Approximate values from a learned model for possibly hypothetical materials (not first-principles results)

| compound | symmetry | functional | remark | result |
|---|---|---|---|---|
| 44.3SnO₂·19.8In₂O₃·35.9TiO₂ glass | - | ML-r²SCAN+rVV10 | a learned potential made the glass | E_form -2.26 eV atom⁻¹ |
| NaAgI₂ (sodium silver iodide) | Cm | ML-r2SCAN meta-GGA | - | bulk modulus B 14.3 GPa |
| Ru6Si2B | P-62m | ML-GGA-PBEsol | - | E_form -0.31 eV atom⁻¹ |
| 71SiO₂·16.8Ga₂O₃·7.7P₂O₅·4.5La₂O₃ glass | - | ML-r2SCAN meta-GGA | a learned potential made the glass | ε_s 6.06 |